Machine-learning estimates, not calculations

Pm-3m potassium magnesium fluoride (110)/P-4m2 Ga₂AsP (112) [zincblende (110)] stack
functional: ML-r²SCAN+rVV10
work of separation W_sep: 0.82 J/m2

I4₁/amd tungsten monoboride (001)/P6₃/mmc ruthenium (10-10) stack
functional: ML-r²SCAN+rVV10
work of separation W_sep: 5.16 J/m2